formula, space group, system, theory, remark, transition level ε(0/+1) measured from the VBM [eV]
Zn₂SrO₃, Immm, chlorine atom occupying an oxygen lattice site, ML-r²SCAN with HSE06 band edges, further charges may be stable, 3.0
lanthanum aluminate, R3̄c, hafnium atom occupying a lanthanum lattice site, ML-hybrid DFT (HSE06), further charges may be stable, 4.8